Approximate values from a learned model for materials that may not exist (not simulated directly):

Zr3Cu (space group P4/mmm) by ML-r2SCAN (remark: without LO-TO splitting) -> highest-frequency Γ mode without LO–TO splitting 202 1/cm